formula, space group, system, functional, remark, result
"glassy FeH (atomic ratio Fe:H = 73:27, mass density 2.187 g cm⁻³)", -, -, ML-r2SCAN+rVV10, a learned potential made the glass, formation energy 0.20 eV/atom
"glassy Nb–Al–O (24.9 at.% Nb, 5.1 at.% Al and 70 at.% O)", -, -, ML-r2SCAN, a learned potential made the glass, static dielectric constant 19.3
Mn19Ge12 (manganese germanide), #5, (10-1) facet, ML-r2SCAN, -, work function 4.37 eV
TiNi4Cu, F-43m, -, ML-r2SCAN, -, mean linear thermal expansion at 300 K 10.5 ppm/K
O6 Te2 W1, #14, Cr dopant on a W site, ML-r2SCAN with HSE06 band edges, further charges may be stable, transition level above valence band (0/-1) 1.09 eV
W2Mn5SiB2, P4/mbm, -, ML-r2SCAN, -, predicted band gap 0.00 eV
"glassy Si–Sr–O–N (26.8 at.% Si, 13.2 at.% Sr, 46.2 at.% O and 13.8 at.% N)", -, -, ML-r2SCAN, a learned potential made the glass, static dielectric constant 8.6
As3 Nb4 P3 S6 Sc8, #44, -, ML-r2SCAN, -, plasma frequency 2.47 eV
orthorhombic PtO2 (100) on an orthorhombic Pb3O4 (100) substrate, -, -, ML-r2SCAN+rVV10 with HSE06 band edges, -, valence offset (film less substrate) -0.04 eV
"glassy Hf–Y–Al–Ti–O (18.6 at.% Hf, 10.7 at.% Y, 3.9 at.% Al, 2.5 at.% Ti and 64.2 at.% O)", -, -, ML-r2SCAN with HSE06's shift, a learned potential made the glass; this method failed a lab check, predicted Tauc gap 4.55 eV
ordered NiGe0.75Si0.25, #11, -, ML-r2SCAN, -, mean linear thermal expansion at 300 K 11.4 ppm/K
SrZr0.5Ti0.5O3/SrZr0.5Hf0.5O3 on Ba0.5Sr0.5TiO3(001), -, -, an ML model of a dielectric-dependent hybrid + spin-orbit coupling, this method failed a lab check, hole barrier from the first layer into the second 0.30 eV
Li3Mg5ZnSb5 (lithium magnesium zinc antimonide), #4, "Zn diffusion via vacancies, ion charge: 3, path: the easiest", ML-HSE06 on a learned potential's paths, -, migration barrier 1.14 eV
Au2 Ca2 Na1 Nb1 O7, #8, -, ML-HSEsol, -, static permittivity 14.2
BaTl on amorphous HfO2, -, -, ML-r2SCAN, a learned potential made the glass, unrelaxed work of separation 2.03 J/m²
single-layer α-In2Se3 (tetrahedral In down) on an As (01-12) electrode, -, -, ML-r2SCAN+rVV10, -, unrelaxed work of separation 0.28 J/m²